Estimates, from a fitted model

Columns: ML-estimated band gap [eV]; ML-estimated Debye temperature [K]
CoCa(GeN2)2 | 2.2 507
lithium thulium oxide | 6.2 430
Gd3Al4Lu9MgS25 | 2.9 283
Ce2Se9Cl6 | 2.1 168
Co(SbO3)3 | 2.2 531
SeCoSb (F-43m) | 0.39 368
LiMg2Ti2ZnN5 | 2.2 623
Ho0.1Eu1.73Ti15O32 | 2.9 595
Tl0.01K0.99LuS2 | 4.0 285
AgSn2Cu3O6 (C2/c) | 1.9 312
Ca0.3Cd0.7F2 | 7.5 352
La5Cu6.33Mo0.1S6.9O4 | 2.0 307
As0.9P0.1SI | 2.1 143
Eu2BiS2I3 | 1.5 147
LaCu0.368Fe0.032Te2 | 0.46 206
Sr2CdB2O6 | 4.8 381
NaTlS0.44Se1.56 | 1.6 158
NbNi2BiO6 | 2.2 404
CaSiS3 | 3.9 334
Ba2Eu2BiSbO | 0.43 179
Ta2PbO6 (P-31m, no. 162) | 3.4 340
Sr4B2P4O | 1.9 296
Fe0.96Ga1.04O3 | 2.3 580
Bi8Br2O17Sr3W | 3.0 239
In2V2ReO10 | 1.4 444
Ba3Fe2Lu4S11 | 1.2 257
Gd6HoTaO13 | 4.8 395
Ce2O5Si | 3.4 420
Ta2Cd3O8 | 3.8 318
Li3Nb2AsS10.89Se0.11 | 1.9 272
KPb3CO3F5 | 4.4 202
Pr3Mo(ClO2)3 | 3.0 328